Approximate values from a learned model for materials that may not exist (not calculations)

With ML-r2SCAN with HSE06 band edges, we obtain for a ScB2/β-Ga2O3(-201) Schottky contact (remark: this method failed a lab check) an E_c − E_F at the interface of -0.26 eV.